Estimates, from a fitted model

For each compound: ML-estimated Debye temperature [K]; ML-estimated shear modulus [gigapascals]
LiZn3Mo4O12 479 67
Cu5SiB2 399 66
ScFeGe3 350 55
HfInPd 256 58
Ni3Sb2 303 51
LuOSi4 446 66
HoCd2In 213 30.5
Pd0.3Ir0.7 390 152